AcInOSe2 (P4/nmm, no. 129) by ML-r2SCAN+rVV10 -> estimated VBM–CBM gap 1.11 eV
Zn4SnO6 (Cc, no. 9), neutral oxygen vacancy, O-rich regime by ML-DFT-r2SCAN -> E_f 3.52 eV
Cu2CdSiSe2S2 (C2, no. 5), nitrogen replacing sulfur by ML-DFT-HSE06 (remark: further charges may be stable) -> (−/0) thermodynamic transition level above the valence band edge 0.50 eV
amorphous Ge0.21Se0.41S0.38 by ML-DFT-r2SCAN (remark: a learned potential made the glass) -> dielectric constant κ (static) 6.40
Dy3Sc5Co7As3 (P-6m2) by ML-DFT-r2SCAN (remark: without LO-TO splitting) -> maximum zone-center phonon frequency (no LO-TO splitting) 317 cm-1
amorphous Si0.47La0.23Nb0.19Sc0.11O1.925 by ML-r2SCAN+rVV10 (remark: a learned potential made the glass) -> density 4.02 g/cm^3
AlSb (110) [F-43m] deposited on Cu2WS4 (001) [I-42m] by ML-r2SCAN+rVV10 (remark: this method failed a lab check) -> interface separation energy 0.23 J/m^2
Hf9Ti2Sn5O32 (P2, no. 3) by ML-DFT-r2SCAN -> ΔH_f -3.13 eV per atom
ordered In0.75Ga0.25Sb (P-43m, no. 215), sodium in an interstitial position by an ML model of the study of a defect (r2SCAN+rVV10, against HSE06's band edges) (remark: further charges may be stable) -> formation energy of the defect with the Fermi level at mid-gap, under growth conditions that favour it 0.34 eV
Tb3InSe6 (Pnnm, no. 58), (011) face by ML-r2SCAN+rVV10 (remark: 4f levels left out) -> ionisation energy 5.56 eV
WB6O12 (R-3, no. 148) by ML-DFT-HSE06 -> static ε_r 6.6
Ag3BiSe4 (P2_1/c, no. 14) by ML-DFT-r2SCAN -> ε_elec from r2SCAN 15.7
amorphous Ge oxide by ML-r2SCAN+rVV10 (remark: a learned potential made the glass) -> modulus of elasticity 43.0 GPa
Sc2CrRu5B2 (P4/mbm, no. 127) by ML-DFT-r2SCAN -> incompressibility 226 GPa
RhAsP (P-4m2, no. 115), selenium replacing phosphorus by ML-DFT-HSE06 (remark: further charges may be stable) -> (0/+) thermodynamic transition level above the valence band edge 0.67 eV
Li2MnV(PO4)2 (P21/m) by ML-r2SCAN+U -> m_e* 0.63 mₑ
amorphous Hf0.49Ba0.37Zr0.1Si0.04O1.63 by ML-r2SCAN+rVV10 (remark: a learned potential made the glass) -> energy of formation -3.55 eV per atom
ScFe2Pd8 (C2/m) by ML-DFT-r2SCAN -> Drude plasma frequency 3.48 eV
K2LiVO4 (P2_1/c, no. 14), temperature: 300 by ML-DFT-r2SCAN -> lattice contribution to the thermal conductivity at 300 K (directional average, single isotope per element, r2SCAN + BTE) 0.78 W m-1 K-1
Na5Nd4Ge4O16F (I-4, no. 82), neodymium vacancy, Δμ at the growth limit of lowest defect ΔH_f by ML-r2SCAN with HSE06 band edges (remark: further charges may be stable) -> defect formation energy at mid-gap 3.00 eV
Hf3SnO8 (P1, no. 1), bromine replacing oxygen by ML-r2SCAN with HSE06 band edges (remark: further charges may be stable) -> (0/+) thermodynamic transition level above the valence band edge 4.53 eV
Ba(110) on TaN-ended TaN(10−11) (tungsten carbide structure) by ML-r2SCAN+rVV10 (remark: this method failed a lab check) -> work of interfacial separation per unit area 1.73 J/m^2
AlPO4 (10−12)/Nb (110) interface by ML-r2SCAN+rVV10 (remark: this method failed a lab check) -> work of interfacial separation per unit area 1.41 J/m^2
BiVO4 (010) [C2/c] deposited on PdCoO2 (0001) [R-3m], lattice match 3 by ML-r2SCAN+rVV10 (remark: this method failed a lab check) -> interface separation energy 2.49 J/m^2